Compound; Space group; System; Functional; Remark; Result
gold (111)–single-layer platinum diselenide interface; -; -; ML-r2SCAN+rVV10; -; unrelaxed work of adhesion 0.80 J/m^2
cubic strontium fluoride (111)/orthorhombic silver copper sulfide (100) heterointerface; -; -; ML-r2SCAN+rVV10 with HSE06 band edges; -; valence band offset ΔEv (positive if lower in AgCuS) -4.76 eV
interface of potassium metaantimonate with Sr0.5Ca0.5Sn0.25Ti0.75O3, (001) orientation, at the in-plane lattice constant of YAl0.75Sc0.25O3; -; -; an ML model of a dielectric-dependent hybrid + spin-orbit coupling; this method failed a lab check; conduction band offset ΔEc (positive if lower in KSbO3) 2.79 eV
Y4Ca11Ge5Se16; P-1; -; ML-DFT-r2SCAN; without LO-TO splitting; top zone-centre optical mode 263 cm^-1
Ca3NiRuSO9; Imm2; (051) surface, from the bulk band edges; ML-DFT-r2SCAN; -; ionization energy 4.49 eV
amorphous La63Hf37 oxide; -; -; ML-DFT-r2SCAN; a learned potential made the glass; ε(0) 23.5
interface of β-AlGaO3 with β-Al1.5In0.5O3, (−201) orientation, at the in-plane lattice constant of β-Al0.75Ga1.25O3; -; -; an ML model of a dielectric-dependent hybrid + spin-orbit coupling; this method failed a lab check; valence band offset ΔEv (positive if lower in β-Al1.5In0.5O3) -0.23 eV
YC2 on AlAs(001); -; -; ML-DFT-r2SCAN; -; interfacial energy per unit area (γ_int) -0.07 J/m^2
amorphous Bi44Si22Hf20Al14 oxide; -; -; ML-DFT-r2SCAN; a learned potential made the glass; ε(0) 16.7
In3Na3B6S20; P21; -; ML-DFT-r2SCAN; -; bulk modulus K 22.4 GPa
Bi on AlSb(110); -; -; ML-DFT-r2SCAN; -; interfacial energy per unit area (γ_int) 0.53 J/m^2
interface of gallium arsenide with Al0.6875Ga0.3125As0.375P0.625, (110) orientation, at the in-plane lattice constant of Ge; -; -; ML-HSE06 + spin-orbit coupling; this method failed a lab check; conduction band offset ΔEc (positive if lower in GaAs) 0.08 eV
CdAl2Be2SiGe2As8; Fdd2; -; ML-r2SCAN+rVV10; -; formation energy -0.28 eV/atom
Ni9Cu6Pt2Sn; P6/mmm; -; ML-DFT-r2SCAN; -; room-temperature resistivity 9.0 μΩ·cm
cubic pyrochlore Nb2Ca2O7; -; -; ML-DFT-HSE06; -; formation energy -2.97 eV/atom
Ga2CuAsS2; I-4m2; T = 300 K; ML-r2SCAN+rVV10; -; lattice contribution to thermal conductivity in the isotopically pure limit 10.4 W/m-K
(31-2) Al17Tm4La8Ge10 surface; C2/m; -; ML-DFT-r2SCAN; -; E_vac − EF 3.74 eV
Zr3Ta/amorphous silica; -; -; ML-DFT-r2SCAN; "a learned potential made the glass; this method failed a lab check"; effective gate work function φm,eff 3.67 eV
interface of lead hafnate with potassium niobate, (001) orientation, at the in-plane lattice constant of KTaO3; -; -; an ML model of a dielectric-dependent hybrid + spin-orbit coupling; this method failed a lab check; conduction band offset ΔEc (positive if lower in PbHfO3) -0.88 eV
interface of gallium arsenide with In0.125Al0.5625Ga0.3125As0.625P0.375, (001) orientation, at the in-plane lattice constant of InP; -; -; ML-HSE06 + spin-orbit coupling; this method failed a lab check; valence band offset ΔEv (positive if lower in In0.125Al0.5625Ga0.3125As0.625P0.375) 0.42 eV
CrCuO4; C2/c; -; ML-r2SCANh; -; optical dielectric constant 4.20
WRh3 deposited on silicon (110), with segregated Cl; -; -; ML-DFT-r2SCAN; -; interfacial energy per unit area (γ_int) -0.72 J/m^2
amorphous Mn0.33Co0.32B0.21P0.14; -; -; ML-DFT-r2SCAN; a learned potential made the glass; mass per unit volume 6.79 g cm⁻³
Ag4Ta2As2Se3S3; Pmn21; -; ML-r2SCAN+D4; -; formation energy -0.45 eV/atom